## Ac9 Ce5 K20 O40 Y6 (#1)
ML-r²SCAN+rVV10 results
distance to the next valence band of its spin: 1.257 eV

## RbKCuBr4 (P21/m)
ML-r²SCAN+rVV10 results
distance to the next valence band of its spin: 0.012 eV